| compound | space group | system | method | remark | result |
|---|---|---|---|---|---|
| monoclinic HfO2 | P21/c | Cr on the Hf site | ML-r2SCAN meta-GGA | further charges may be stable | transition level above valence band (+1/0) 1.04 eV |
| trigonal NaMgIrF6 | P-31c | - | ML-r2SCAN meta-GGA | - | electron effective mass 18.1 m_e |
| orthorhombic NaLiBaBr4 | Imma | - | ML-r²SCAN+rVV10 | - | electron effective mass 0.48 m_e |
| cubic double perovskite Ba2CeIrO6 | - | - | ML-r2SCAN meta-GGA | - | predicted band gap 0.00 eV |
| rhombohedral YTl4Ru2O12 | R-3 | - | ML-r2SCAN meta-GGA | - | plasma frequency 0.98 eV |
| cubic RbMnF3 | Pm-3m | - | ML-HSE06 hybrid DFT | - | electronic permittivity 2.24 |
| Rb2CuGeO4 | Pmn21 | - | ML-r²SCAN+U | - | electron effective mass 12.2 m_e |
| Cs8HBr4Cl3 | R-3m | - | ML-HSE06 hybrid DFT | - | predicted band gap 4.20 eV |
| orthorhombic Mg3O2S | Immm | - | ML-r²SCAN+rVV10 | - | hole mass 1.10 m_e |
| monolayer HfS2 contacted by Cu(111) | - | - | ML-r²SCAN+rVV10 with HSE06 band edges | this method failed a lab check | electron barrier 0.25 eV |
| MoSi2(101) [I4/mmm]/AlInN2(010) [Pmc21] [wurtzite (10-10)] interface | - | - | ML-r²SCAN+rVV10 with HSE06 band edges | this method failed a lab check | electron barrier 0.33 eV |
| tetragonal Y4SnGeS2 | I-4m2 | - | ML-r²SCAN+rVV10 | - | bulk modulus 76 GPa |
| trigonal RbP3O8 | P3 | (0001) facet, from the bulk band edges | ML-HSE06 hybrid DFT | - | ionization potential 6.71 eV |
| rhombohedral ThTi | R-3m | - | ML-r²SCAN+rVV10 | - | formation energy 0.12 eV/atom |
| K3OI(100) [Pm-3m] on a NdNbO4(22-1) [C2/c] substrate | - | - | ML-r²SCAN+rVV10 | this method failed a lab check | work of separation 1.43 J/m² |
| hexagonal YZn3As3 | P63/mmc | Y and Zn on each other's sites, charge: 0 | ML-r2SCAN meta-GGA | - | energy to exchange two nearby atoms 2.61 eV |
| monoclinic InGaHgS4 | P21/c | - | ML-r2SCAN meta-GGA | - | mean lattice thermal conductivity with one isotope of each element at 300 K by the Boltzmann equation in r2SCAN 1.06 W/(m K) |
| rhombohedral AlLaO3 | R3c | (11-23) facet | ML-r2SCAN meta-GGA | - | surface energy 1.62 J/m2 |
| tetragonal BaAlAg3GeTe6S4 | P4/mmm | - | ML-r²SCAN+rVV10 | - | bulk modulus 36.7 GPa |
| Y2TiPt2In3 | Amm2 | (113) surface | ML-RPBE | - | adsorption energy of H by RPBE -0.55 eV |
| film of Ir(001) on Ti-terminated Ti3SiC2(0001) | - | - | ML-r²SCAN+rVV10 | this method failed a lab check | work of separation 6.54 J/m² |
| a-Fe0.76Nb0.11B0.13 | - | - | ML-r2SCAN meta-GGA | a learned potential made the glass | density 7.64 g/cm³ |
| interface of Al0.875Ga0.125As0.375Sb0.625 with AlAs0.6875P0.3125, (001) orientation, at the in-plane lattice constant of InP | - | - | ML-HSE06+SOC | this method failed a lab check | electron barrier from the first layer into the second -0.49 eV |
| hexagonal Ru | P63/mmc | dilute Sb solute | ML-r2SCAN meta-GGA | - | heat of solution from its element 1.01 eV |